Predictions of a model fitted to DFT for possibly hypothetical materials.

| Formula | Space group | Theory | Result |
|---|---|---|---|
| monoclinic calcium nickel ruthenium oxide Ca6NiRu2O12 | C2/m, No. 12 | ML-r2SCAN+U | largest spin moment within a sphere 1.66 μB |
| Ti5VCo6 | Immm | ML-r²SCAN | isochoric specific heat at 298 K 0.423 J/(g K) |
| trigonal lithium scandium carbide LiSc15C8 | P3m1, No. 156 | ML-r²SCAN | elastic constant (C11) 182 GPa |
| rhombohedral Mg3Cu15Te2Ir3 | R-3m, No. 166 | ML-r²SCAN | permittivity at 633 nm (ε1) -4.3 |